- a-Hf0.9Tm0.1O1.95/GaN: ML-r2SCAN with hybrid band edges (remark: a learned potential made the glass; this method failed a lab check; 4f levels left out) CBO (insulator − the semiconductor) 1.86 eV
- orthorhombic AsBi2Ca2Cu2O12 [Imma, #74]: ML-G0W0 with spin-orbit coupling estimated electronic band gap 0.91 eV
- monoclinic silver nitrite (AgNO2) [C2, #5]: ML-r2SCAN+rVV10 estimated electronic band gap 1.56 eV
- Nb15CoB16 [I422]: ML-r²SCAN estimated electronic band gap 0.00 eV